Surrogate-model predictions:

| formula | symmetry | system | functional | result |
|---|---|---|---|---|
| Ag₂Sc₃Sn | Cmmm | (010) slab | an ML model of the study of adsorption in HSE06+D4 (starting from r2SCAN's structures) | fluorine adsorption energy E_ads at the HSE06-D4 level -2.77 eV |
| MgO₄Zn₃ | Cm | (010) slab | ML-RPBE | RPBE adsorption energy of N 2.72 eV |
| InPd₂Pt₃Ti₅ | P2 | (101) slab | ML-RPBE | DFT-RPBE OH adsorption energy -1.66 eV |
| F₈GdLaLi₂ | I-4 | (100) slab | ML-RPBE | RPBE adsorption energy of H 1.32 eV |
| C₂Ta₃ | P-3m1 | (01-17) slab | an ML model of the study of adsorption in HSE06 (starting from r2SCAN's structures) | DFT-HSE06 adsorption energy of atomic hydrogen -1.37 eV |
| CoPTe | Pbca | (001) slab | ML-RPBE | RPBE adsorption energy of H -0.04 eV |
| RaTl | Cmcm | (110) slab | ML-RPBE | DFT-RPBE CO adsorption energy -0.38 eV |
| As₂BaZn₂ | P-3m1 | (01-12) slab | an ML model of the study of adsorption in HSE06+D4 (starting from r2SCAN's structures) | oxygen adsorption energy E_ads at the HSE06-D4 level 0.53 eV |
| rhenium dioxide | P6₃/mmc | (10-10) slab | ML-r²SCAN | adsorption energy of NH₃ calculated with the r²SCAN functional -1.78 eV |
| N₁₉Zr₁₄ | Cmcm | (111) slab | ML-r²SCAN | S adsorption energy (r2SCAN) -1.55 eV |
| Sr3LaRh8 | R3m | (0001) surface | an ML model of the study of adsorption in HSE06+D4 (starting from r2SCAN's structures) | sulfur adsorption energy E_ads at the HSE06-D4 level -3.24 eV |
| BaGaIrMg₂ | P4/mmm | (111) slab | an ML model of the study of adsorption in HSE06+D4 (starting from r2SCAN's structures) | chlorine adsorption energy E_ads at the HSE06-D4 level -2.45 eV |
| B₂Cu₂I₂O₃ | C2 | (31-1) slab | ML-r²SCAN | C adsorption energy (r2SCAN) 4.46 eV |
| As₂GeRh₄Sb | Pm | (001) slab | ML-RPBE | DFT-RPBE OH adsorption energy 0.23 eV |
| AgPt₇ | Fm-3m | (111) slab | ML-RPBE | RPBE adsorption energy of H -0.41 eV |
| B₂CTm | P4₂/mbc | (001) slab | an ML model of the study of adsorption in HSE06+D4 (starting from r2SCAN's structures) | HSE06-D4 adsorption energy of OH -2.73 eV |